| crystal | functional | shortest distance across [Å] |
|---|---|---|
| LiBr (100) (Fm-3m) on top of NdSF (001) (P4/nmm) | ML-r²SCAN+rVV10 | 2.5 |